Output of a DFT surrogate for materials that may not exist (not calculations)

ML-r²SCAN run on non-crystalline 62.1SiO₂–26.9Al₂O₃–7.6Ta₂O₅–3.4Y₂O₃ (mol%) (remark: a learned potential made the glass) finished: formation energy = -3.03 eV per atom
ML-HSE run on Ga₂SiO₅ (space group No. 62), native O interstitial (remark: further charges may be stable) finished: trap level E_t − E_v (0/-) = 3.05 eV